Surrogate-model predictions

monoclinic HfO2, substitutional Mn on the Hf site in the first coordination shell of the Hf vacancy; ML-HSE06 (remark: shallow levels aren't counted); transition level above valence band (-6/-7): 5.67 eV
rutile tin(IV) oxide [#136], complex formed by an interstitial vanadium atom and an interstitial Li atom; ML-estimated HSE06; binding energy (positive if they attract) (Fermi level at mid-gap): -0.83 eV
zinc-blende SiGe, complex of a vacant silicon site and an extra, interstitial germanium atom, an ordered alloy; surrogate HSE06 (remark: shallow levels aren't counted); transition level above valence band (-1/-2): 0.97 eV
α-Al2O3, C on O's site next to S on O's site; ML-predicted HSE06 (remark: shallow levels aren't counted); energy of the -1/-2 transition above the valence band top: 5.16 eV
WS2 [P63/mmc], migration of interstitial phosphorus, bulk 2H, charge -1; ML-estimated HSE06; migration barrier: 1.04 eV
beta-Ga2O3 [C2/m], Fe_Ga-Si_Ga pair; surrogate HSE06; Fermi-level-dependent binding energy at the conduction band's bottom: 0.47 eV
rutile TiO2, Ga_Ti-Cu_i pair; ML-HSE06; binding energy associated with Ga_Ti(-1) + Cu_i(+1) → Ga_Ti–Cu_i(0): 0.25 eV
ZrO2 [P42/nmc], vacancy-mediated As_O (V_O partner) in the +1 charge state, tetragonal; surrogate r2SCAN; migration energy: 2.21 eV